Li$_2$B$_2$Se$_3$S (C2), nitrogen at the sulfur position / ML-hybrid DFT (HSE06) (remark: further charges may be stable) / trap level E$_t$ − E$_v$ (0/-): 0.46 eV
Bi$_2$Ti$_3$O$_9$ (P6$_3$/m), ruthenium at the titanium position / ML-r2SCAN with HSE06 band edges (remark: further charges may be stable) / trap level E$_t$ − E$_v$ (0/-): 2.61 eV
Sr2Sc2O5 (Imma), O vacancy / ML-DD-RSH-CAM (remark: further charges may be stable) / trap level E$_t$ − E$_v$ (0/-): 5.44 eV
NaBO$_2$ (I$\bar{4}$2d), gadolinium at the sodium position / ML-hybrid DFT (HSE06) (remark: further charges may be stable; 4f levels left out) / trap level E$_t$ − E$_v$ (0/-): 7.24 eV
ZnSb (Pbca), Ge on Sb's site / ML-r2SCAN with HSE06 band edges (remark: further charges may be stable) / trap level E$_t$ − E$_v$ (0/-): 0.00 eV
Sr$_5$Si$_2$N$_6$ (C2/c), interstitial silicon / ML-r2SCAN with HSE06 band edges (remark: further charges may be stable) / trap level E$_t$ − E$_v$ (0/-): 2.10 eV
SrAu$_2$O$_4$ (I4$_1$/a), nitrogen at the oxygen position / ML-r2SCAN with HSE06 band edges (remark: further charges may be stable) / trap level E$_t$ − E$_v$ (0/-): 2.60 eV
Sc$_3$ONSe$_2$ (C2/m), fluorine at the selenium position / ML-DD-RSH-CAM (remark: further charges may be stable) / trap level E$_t$ − E$_v$ (0/-): 2.90 eV
benitoite-type BaSnSi3O9, Cr_Sn defect / ML-r2SCAN with HSE06 band edges (remark: further charges may be stable) / trap level E$_t$ − E$_v$ (0/-): 2.70 eV
Na$_2$CdGeS$_4$ (Pmn2$_1$), sodium on the cadmium site / ML-r2SCAN with HSE06 band edges (remark: further charges may be stable) / trap level E$_t$ − E$_v$ (0/-): 0.85 eV
Y$_2$CuGaSe$_5$ (Cmc2$_1$), gallium on the yttrium site / ML-r2SCAN+rVV10 with HSE06 band edges (remark: further charges may be stable) / trap level E$_t$ − E$_v$ (0/-): 1.29 eV
YTm3Te6 (P21/m), N on Te's site / ML-r2SCAN+rVV10 with HSE06 band edges (remark: further charges may be stable; 4f levels left out) / trap level E$_t$ − E$_v$ (0/-): 0.02 eV
BiSnF$_5$ (C2/m), interstitial fluorine / ML-r2SCAN with HSE06 band edges (remark: further charges may be stable) / trap level E$_t$ − E$_v$ (0/-): 1.17 eV
Lu$_2$WO$_6$ (P2$_1$2$_1$2$_1$), magnesium at the lutetium position / ML-r2SCAN with HSE06 band edges (remark: further charges may be stable) / trap level E$_t$ − E$_v$ (0/-): 1.26 eV
ZnTe, vanadium at the zinc position / ML-r2SCAN+rVV10 with HSE06 band edges (remark: further charges may be stable) / trap level E$_t$ − E$_v$ (0/-): 2.10 eV
ZnGa$_2$S$_4$ (I$\bar{4}$), cobalt at the zinc position / ML-DD-RSH-CAM (remark: further charges may be stable) / trap level E$_t$ − E$_v$ (0/-): 3.34 eV